Learned estimates of DFT results for real and hypothetical materials

ML-DFT-HSE06 gives W on Ta's site in Sr2GaTaO6 (I4/m) (remark: further charges may be stable) a transition level above valence band (0/-1) of 4.35 eV.